Estimates for ideal, clean interfaces

## SnSe(111) (Cmcm)/Bi2Te2S(0001) (R-3m) interface
ML-predicted r2SCAN+rVV10 results
interface separation energy: 0.28 J/m^2

## TaC(100) (Fm-3m)/Hf5Te4(100) (I4/m) interface
ML-predicted r2SCAN+rVV10 results
interface separation energy: 0.66 J/m^2

## PaN(111) (Fm-3m)/Cu(110) (Fm-3m) interface
ML-predicted r2SCAN+rVV10 results
interface separation energy: 3.25 J/m^2

## Bi2Ir2O7(100) (Fd-3m)/HfC(100) (Fm-3m) interface
ML-predicted r2SCAN+rVV10 results
interface separation energy: 1.81 J/m^2

## Ti6Ge5(010) (Ibam)/CaWO4(001) (I41/a) interface
ML-predicted r2SCAN+rVV10 results
remark: this method failed a lab check: work of separation
interface separation energy: 1.17 J/m^2

## Ir2Si(001) (Pnma)/ZrMo2(110) (Fd-3m) interface
ML-predicted r2SCAN+rVV10 results
interface separation energy: 5.26 J/m^2

## TaSe3(10-2) (P21/m)/Rb2SnCl6(110) (Fm-3m) interface
ML-predicted r2SCAN+rVV10 results
remark: this method failed a lab check: work of separation
interface separation energy: 0.25 J/m^2

## ZrGe(001) (Pnma)/Ni3C(01-12) (R-3c) interface
ML-predicted r2SCAN+rVV10 results
interface separation energy: 3.51 J/m^2

## LuIr2(110) (Fd-3m)/V2GaC(10-10) (P63/mmc) interface
ML-predicted r2SCAN+rVV10 results
interface separation energy: 2.91 J/m^2

## TiSi2(001) (Cmcm)/Cu3Sn(021) (Pmmn) interface
ML-predicted r2SCAN+rVV10 results
interface separation energy: 2.29 J/m^2

## TaO2(101) (P42/mnm)/VRh3(110) (Pm-3m) interface
ML-predicted r2SCAN+rVV10 results
interface separation energy: 3.16 J/m^2

## CrO2(110) (P42/mnm)/TiSi(001) (Pnma) interface
ML-predicted r2SCAN+rVV10 results
interface separation energy: 2.9 J/m^2

## Ta5Si3(211) (I4/mcm)/NbP(103) (I41md) interface
ML-predicted r2SCAN+rVV10 results
interface separation energy: 3.47 J/m^2

## NbAs(101) (I41md)/Sb2TeSe2(0001) (R3m) interface
ML-predicted r2SCAN+rVV10 results
remark: this method failed a lab check: work of separation
interface separation energy: 0.99 J/m^2

## NbIr(101) (P4/mmm)/Co2FeGa(100) (Fm-3m) interface
ML-predicted r2SCAN+rVV10 results
interface separation energy: 4.48 J/m^2

## HfC(100) (Fm-3m)/Na2O(110) (Fm-3m) interface
ML-predicted r2SCAN+rVV10 results
remark: this method failed a lab check: work of separation
interface separation energy: 1.17 J/m^2